ML-HSE06 + spin-orbit coupling gives an AlAs1−xPx (x = 0.6875)/AlAs heterostructure on a (110) AlP0.625Sb0.375 substrate (remark: this method failed a lab check) a VBO (first layer − the second layer) of -0.18 eV.
ML-r²SCAN+rVV10 predicts that amorphous Te49Ta41Hf10 oxide (remark: a learned potential made the glass) has an elastic modulus (E) of 68 GPa.